Properties predicted by machine learning for materials that may not exist

Formula  Functional  Remark  Estimated Eg (with band tails) [eV]
amorphous Si51Y49 oxynitride with 27% N  ML-HSE06  a learned potential made the glass  4.46
amorphous Si24.3Al8.4Y2.5O64.9  ML-HSE06  a learned potential made the glass  5.92